Machine-learning estimates, not calculations

formula; theory; remark; result
CrB4(100) deposited on Pt(111); estimated r2SCAN+rVV10; -; interface separation energy 4.51 J/m^2
Pm-3m TmIn3(100) on Fm-3m HoAs(100); estimated r2SCAN+rVV10; -; interface separation energy 1.29 J/m^2
Fm-3m LiCl(100) on P63/mmc Sc2O2S(0001); estimated r2SCAN+rVV10; -; interface separation energy 0.29 J/m^2
V2GaC(0001) deposited on Ho(10-10); estimated r2SCAN+rVV10; -; interface separation energy 3.39 J/m^2
AgGaTe2(110) deposited on CuFeO2(01-12); estimated r2SCAN+rVV10; -; interface separation energy 0.72 J/m^2
Pt3Sn(111)/C54-structured TiSi2(111) interface; estimated r2SCAN+rVV10; this method has passed no lab check, and failed one on pairs that react; work of interfacial separation per unit area 3.03 J/m^2
In2S3(001) deposited on Gd3NbO7(010); estimated r2SCAN+rVV10; -; interface separation energy 0.85 J/m^2
Al(100) deposited on MgB9N(0001); estimated r2SCAN+rVV10; this method failed a lab check: work of separation; interface separation energy 2.16 J/m^2
Ru(0001)/YB6(111) interface; estimated r2SCAN+rVV10; this method has passed no lab check, and failed one on pairs that react; work of interfacial separation per unit area 3.47 J/m^2
Pd3Sn(111) deposited on ZrTe(10-11); estimated r2SCAN+rVV10; -; interface separation energy 2.62 J/m^2
TiRu(110) deposited on Sc3InN(111); estimated r2SCAN+rVV10; -; interface separation energy 3.7 J/m^2
Yb(111) deposited on Al5C3N(0001); estimated r2SCAN+rVV10; this method failed a lab check: work of separation; interface separation energy 1.07 J/m^2
Ru(10-11) deposited on KErTe2(10-14); estimated r2SCAN+rVV10; this method failed a lab check: work of separation; interface separation energy 1.76 J/m^2
InN(11-20) deposited on TiNiSn(100); estimated r2SCAN+rVV10; -; interface separation energy 3.03 J/m^2
MgGeP2(101) deposited on SrF2(110); estimated r2SCAN+rVV10; -; interface separation energy 0.78 J/m^2
HoRh(111) deposited on Bi2Te2S(0001); estimated r2SCAN+rVV10; this method failed a lab check: work of separation; interface separation energy 1.86 J/m^2